Estimated by a model fitted to DFT

monoclinic hafnium oxide, W-Br pair ($\mathrm{W_{Hf}}$–$\mathrm{Br_{O}}$) by surrogate HSE06 hybrid DFT => binding energy ($\mathrm{Br_{O}}^{•}$ + $\mathrm{W_{Hf}}^{×}$ -> ($\mathrm{Br_{O}}$-$\mathrm{W_{Hf}}$)$^{•}$, positive = bound) 0.45 eV
monoclinic ZrO2 [P21/c], Hf on Zr's site next to interstitial N by ML-predicted HSE06 hybrid DFT => binding energy (neutral pair from neutral constituents, positive = bound) -0.01 eV
β-Ga2O3 [C2/m], Cu on Ga's site next to Ta on Ga's site by ML-estimated HSE06 hybrid DFT => binding energy (Fermi energy at the conduction band edge, positive = bound) 0.73 eV